# Values estimated by a neural network for known or invented materials (not simulated directly)

Calculations on amorphous In2Si2O7 on monolayer WS2 with ML-r2SCAN with hybrid band edges (remark: a learned potential made the glass; this method failed a lab check) yield a conduction-band offset (insulator minus the semiconductor) of -0.13 eV.

Calculations on a-Hf<sub>0.5</sub>Sc<sub>0.5</sub>O<sub>1.5</sub>N<sub>0.17</sub>/Si with ML-r2SCAN with hybrid band edges (remark: a learned potential made the glass; this method failed a lab check) yield a conduction-band offset (insulator minus the semiconductor) of 1.35 eV.

Calculations on a-Ti<sub>0.8</sub>Y<sub>0.2</sub>O<sub>1.9</sub>/SiGe<sub>3</sub> with ML-r2SCAN with hybrid band edges (remark: a learned potential made the glass; this method failed a lab check) yield a conduction-band offset (insulator minus the semiconductor) of 0.96 eV.

With ML-r2SCAN with hybrid band edges, we obtain for a-DyTaO<sub>4</sub>/GaN (remark: a learned potential made the glass; this method failed a lab check; 4f levels left out) a conduction-band offset (insulator minus the semiconductor) of 1.61 eV.

With ML-r2SCAN with hybrid band edges, we obtain for amorphous Be0.6Sr0.4O1 on 4H-SiC (remark: a learned potential made the glass; this method failed a lab check) a conduction-band offset (insulator minus the semiconductor) of 0.54 eV.

With ML-r2SCAN with hybrid band edges, we obtain for amorphous Si0.7Sc0.3S1.35N0.34 on 4H-SiC (remark: a learned potential made the glass; this method failed a lab check) a conduction-band offset (insulator minus the semiconductor) of 1.38 eV.

With ML-r2SCAN with hybrid band edges, we obtain for amorphous Ge0.8Si0.2O2 on 4H-SiC (remark: a learned potential made the glass; this method failed a lab check) a conduction-band offset (insulator minus the semiconductor) of 0.52 eV.

With ML-r2SCAN with hybrid band edges, we obtain for amorphous B2O3 on InAs (remark: a learned potential made the glass; this method failed a lab check) a conduction-band offset (insulator minus the semiconductor) of 5.11 eV.

Calculations on amorphous Dy2Hf2O7 on AlGaAs2 with ML-r2SCAN with hybrid band edges (remark: a learned potential made the glass; this method failed a lab check; 4f levels left out) yield a conduction-band offset (insulator minus the semiconductor) of 1.32 eV.

With ML-r2SCAN with hybrid band edges, we obtain for a-B<sub>0.8</sub>Hf<sub>0.2</sub>O<sub>1.6</sub>/GaN (remark: a learned potential made the glass; this method failed a lab check) a conduction-band offset (insulator minus the semiconductor) of 3.85 eV.

Calculations on a-N<sub>0.9</sub>Hf<sub>0.1</sub>O<sub>2.45</sub>/GaN with ML-r2SCAN with hybrid band edges (remark: a learned potential made the glass; this method failed a lab check) yield a conduction-band offset (insulator minus the semiconductor) of 2.60 eV.

Calculations on a-Be<sub>0.5</sub>Zr<sub>0.5</sub>O<sub>1.09</sub>N<sub>0.27</sub>/4H-SiC with ML-r2SCAN with hybrid band edges (remark: a learned potential made the glass; this method failed a lab check) yield a conduction-band offset (insulator minus the semiconductor) of 0.25 eV.

With ML-r2SCAN with hybrid band edges, we obtain for a-Y<sub>0.9</sub>Al<sub>0.1</sub>O<sub>1.5</sub>/1L-MoSe<sub>2</sub> (remark: a learned potential made the glass; this method failed a lab check) a conduction-band offset (insulator minus the semiconductor) of 3.03 eV.

Calculations on a-SiO<sub>1.71</sub>P<sub>0.19</sub>/4H-SiC with ML-r2SCAN with hybrid band edges (remark: a learned potential made the glass; this method failed a lab check) yield a conduction-band offset (insulator minus the semiconductor) of 3.38 eV.

Calculations on a-Si<sub>2</sub>Er<sub>2</sub>O<sub>7</sub>/4H-SiC with ML-r2SCAN with hybrid band edges (remark: a learned potential made the glass; this method failed a lab check; 4f levels left out) yield a conduction-band offset (insulator minus the semiconductor) of 1.58 eV.

With ML-r2SCAN with hybrid band edges, we obtain for a-Ti<sub>0.8</sub>Al<sub>0.2</sub>O<sub>1.9</sub>/Si (remark: a learned potential made the glass; this method failed a lab check) a conduction-band offset (insulator minus the semiconductor) of 0.17 eV.

Calculations on a-Ti<sub>0.6</sub>Ca<sub>0.4</sub>O<sub>1.6</sub>/GaN with ML-r2SCAN with hybrid band edges (remark: a learned potential made the glass; this method failed a lab check) yield a conduction-band offset (insulator minus the semiconductor) of 1.20 eV.

With ML-r2SCAN with hybrid band edges, we obtain for a-Hf<sub>2</sub>Sc<sub>2</sub>O<sub>7</sub>/SiGe<sub>3</sub> (remark: a learned potential made the glass; this method failed a lab check) a conduction-band offset (insulator minus the semiconductor) of 2.38 eV.

Calculations on amorphous Sc0.5Si0.5O1.07N0.46 on GaAs with ML-r2SCAN with hybrid band edges (remark: a learned potential made the glass; this method failed a lab check) yield a conduction-band offset (insulator minus the semiconductor) of 2.28 eV.

Calculations on a-GeO<sub>1.45</sub>N<sub>0.36</sub>/Ga<sub>2</sub>AsP with ML-r2SCAN with hybrid band edges (remark: a learned potential made the glass; this method failed a lab check) yield a conduction-band offset (insulator minus the semiconductor) of 0.28 eV.

Calculations on a-Zr<sub>0.9</sub>Si<sub>0.1</sub>O<sub>2</sub>/Si with ML-r2SCAN with hybrid band edges (remark: a learned potential made the glass; this method failed a lab check) yield a conduction-band offset (insulator minus the semiconductor) of 1.19 eV.

With ML-r2SCAN with hybrid band edges, we obtain for a-Zr<sub>0.8</sub>Sm<sub>0.2</sub>O<sub>1.38</sub>N<sub>0.35</sub>/GaN (remark: a learned potential made the glass; this method failed a lab check; 4f levels left out) a conduction-band offset (insulator minus the semiconductor) of 0.95 eV.

Calculations on a-Si<sub>0.8</sub>Tc<sub>0.2</sub>O<sub>2</sub>/Ge with ML-r2SCAN with hybrid band edges (remark: a learned potential made the glass; this method failed a lab check) yield a conduction-band offset (insulator minus the semiconductor) of 2.72 eV.

With ML-r2SCAN with hybrid band edges, we obtain for a-SnO<sub>0.73</sub>N<sub>0.18</sub>/1L-MoS<sub>2</sub> (remark: a learned potential made the glass; this method failed a lab check) a conduction-band offset (insulator minus the semiconductor) of 0.67 eV.